Machine-learning estimates, not calculations

the Co2FeSi(111)/aluminum diboride (0001) interface was studied in estimated r2SCAN+rVV10, where its work of interfacial separation equals 4.12 J m-2.

Within estimated r2SCAN+rVV10, the Co2FeGa(100)/silver copper sulfide (010) interface (remark: this method failed a lab check: work of separation) is found to have a work of interfacial separation of 2.56 J m-2.